{"formula": "N2O3Ti3", "sg": "Cmcm", "case": "hydrogen at an interstitial site", "xc": "ML-DFT-HSE06", "remark": "further charges may be stable", "(0/+) thermodynamic transition level above the valence band edge [eV]": 2.8}
{"formula": "C8H4O8Pb2", "sg": "P-1", "xc": "ML-r²SCAN+rVV10", "average electron effective mass [mₑ]": 2.7}
{"formula": "Pt3Sn(111) on ZnWO4(010) (wolframite structure)", "xc": "ML-r²SCAN+rVV10 with HSE06 band edges", "n-type Schottky barrier [eV]": 1.0}
{"formula": "C4GaNSi4", "sg": "C2/c", "case": "(110) surface plane", "xc": "an ML model of the study of adsorption in HSE06 (starting from r²SCAN's structures)", "DFT-HSE06 adsorption energy of atomic oxygen [eV]": 0.4}
{"formula": "amorphous Ta73Te22Nb5 oxide", "xc": "ML-r²SCAN with HSE06's shift", "remark": "a learned potential made the glass; this method failed a lab check", "predicted Eg (Tauc) [eV]": 4.3}
{"formula": "silver sulphite", "sg": "P2_1/c", "case": "nitrogen incorporated on the oxygen sublattice", "xc": "ML-DFT-HSE06", "remark": "further charges may be stable", "(−/0) thermodynamic transition level above the valence band edge [eV]": 1.0}
{"formula": "Be4Sb2Te3", "sg": "Fm-3m", "xc": "ML-HSE06 with spin-orbit coupling where it matters, averaged at 300 K, over all directions", "average effective mass of holes with the HSE06 hybrid functional [mₑ]": 0.28}
{"formula": "HgK3Pd8", "sg": "R3m", "case": "(11-20) surface plane", "xc": "ML-r²SCAN+rVV10", "vacuum work function [eV]": 3.4}